Estimates for ideal, clean interfaces

MgAg(111) [Pm3̄m]/Ta₃AlC₂(0001) [P6₃/mmc] interface
functional: ML-estimated r2SCAN+rVV10
work of separation: 2.91 J/m²

Fm-3m LaS(100) on Cmce CoGe2(111)
functional: ML-estimated r2SCAN+rVV10
work of separation: 1.67 J/m²

TaGe₂(101̄1) [P6₂22]/Er(0001) [P6₃/mmc] interface
functional: ML-estimated r2SCAN+rVV10
work of separation: 3.24 J/m²

I4/mmm Dy2O2Te(103) on Cmc21 Sr2Nb2O7(010)
functional: ML-estimated r2SCAN+rVV10
work of separation: 0.84 J/m²

Nb₂Se(001) [C2/m]/Sc₂O₃(110) [Ia3̄] interface
functional: ML-estimated r2SCAN+rVV10
remark: this method failed a lab check: work of separation
work of separation: 1.25 J/m²

AgAlTe₂(110) [I4̄2d]/ZnF₂(101) [P4₂/mnm] interface
functional: ML-estimated r2SCAN+rVV10
work of separation: 0.7 J/m²

Au(111) [Fm3̄m]/LaPt₂(100) [Fd3̄m] interface
functional: ML-estimated r2SCAN+rVV10
work of separation: 2.44 J/m²

CsO(010) [Immm]/HfSe₂(0001) [P3̄m1] interface
functional: ML-estimated r2SCAN+rVV10
work of separation: 0.45 J/m²

Cr₂AlC(0001) [P6₃/mmc]/YOF(0001) [R3̄m] interface
functional: ML-estimated r2SCAN+rVV10
remark: this method failed a lab check: work of separation
work of separation: 0.82 J/m²

Fm-3m Pt(110) on P63/mmc Ti(0001)
functional: ML-estimated r2SCAN+rVV10
work of separation: 6.48 J/m²

Bi₄Se₃(0001) [R3̄m]/K₃OI(110) [Pm3̄m] interface
functional: ML-estimated r2SCAN+rVV10
remark: this method failed a lab check: work of separation
work of separation: 0.3 J/m²

CoGe₂(110) [Cmce]/SnF₃(110) [Fm3̄m] interface
functional: ML-estimated r2SCAN+rVV10
remark: this method failed a lab check: work of separation
work of separation: 0.77 J/m²

CsAu(110) [Pm3̄m]/CoAl₂O₄(110) [Fd3̄m] interface
functional: ML-estimated r2SCAN+rVV10
work of separation: 0.76 J/m²

TaN(100) [Fm3̄m]/YCu₅(101̄0) [P6/mmm] interface
functional: ML-estimated r2SCAN+rVV10
work of separation: 2.49 J/m²

Pnma LaFeO3(100) on Pnma LaCrO3(100)
functional: ML-estimated r2SCAN+rVV10
work of separation: 3.02 J/m²

Ta₂C(0001) [P3̄m1]/YCu₅(101̄0) [P6/mmm] interface
functional: ML-estimated r2SCAN+rVV10
work of separation: 3.75 J/m²

P4/mmm Ba2Nb5O9(001) on P-6m2 WC(10-10)
functional: ML-estimated r2SCAN+rVV10
work of separation: 3.09 J/m²

CuSe₂(101) [Pnnm]/AuZn(110) [Pm3̄m] interface
functional: ML-estimated r2SCAN+rVV10
work of separation: 0.97 J/m²

CoSi(100) [P2₁3]/MoP(101̄0) [P6̄m2] interface
functional: ML-estimated r2SCAN+rVV10
work of separation: 3.04 J/m²

Pbam Y4C5(100) on P63/mmc Cd(10-10)
functional: ML-estimated r2SCAN+rVV10
work of separation: 1.33 J/m²

CaI₂(0001) [P3̄m1]/C(111) [Fd3̄m] interface
functional: ML-estimated r2SCAN+rVV10
work of separation: 0.5 J/m²

P63/mmc Tc(0001) on C2/m In2Ge2O7(010)
functional: ML-estimated r2SCAN+rVV10
remark: this method failed a lab check: work of separation
work of separation: 1.87 J/m²

Ta₂AlC(0001) [P6₃/mmc]/Cs₂GeF₆(111) [Fm3̄m] interface
functional: ML-estimated r2SCAN+rVV10
remark: this method failed a lab check: work of separation
work of separation: 0.46 J/m²

Ti-terminated Mn5Si3-type Ti₅Si₃(0001)–Ru(0001) interface
functional: ML-estimated r2SCAN+rVV10
remark: this method has passed no lab check, and failed one on pairs that react
work of separation: 4.82 J/m²

Ni₃Si(100) [Pm3̄m]/Mo₅Si₃(100) [I4/mcm] interface
functional: ML-estimated r2SCAN+rVV10
work of separation: 5.05 J/m²

Bi₂Ru₂O₇(100) [Fd3̄m]/Ca₂Ta₂O₇(100) [Fd3̄m] interface
functional: ML-estimated r2SCAN+rVV10
remark: this method failed a lab check: work of separation
work of separation: 1.64 J/m²

Ti₃B₄(001) [Immm]/Ag(110) [Fm3̄m] interface
functional: ML-estimated r2SCAN+rVV10
work of separation: 2.29 J/m²

IrGe(001) [Pnma]/CuBr(110) [F4̄3m] interface
functional: ML-estimated r2SCAN+rVV10
remark: this method failed a lab check: work of separation
work of separation: 0.97 J/m²

Hf₂Te(001) [C2/m]/CaMg₂Bi₂(101̄1) [P3̄m1] interface
functional: ML-estimated r2SCAN+rVV10
remark: this method failed a lab check: work of separation
work of separation: 0.68 J/m²

Ni(111) on B-ended MgB2(0001) (aluminium diboride structure)
functional: ML-estimated r2SCAN+rVV10
remark: this method has passed no lab check, and failed one on pairs that react
work of separation: 5.08 J/m²

PrPt₂(100) [Fd3̄m]/Cu₂HgSiTe₄(001) [I4̄2m] interface
functional: ML-estimated r2SCAN+rVV10
remark: this method failed a lab check: work of separation
work of separation: 2 J/m²

RbYS₂(101̄4) [R3̄m]/CuI(110) [F4̄3m] interface
functional: ML-estimated r2SCAN+rVV10
work of separation: 0.53 J/m²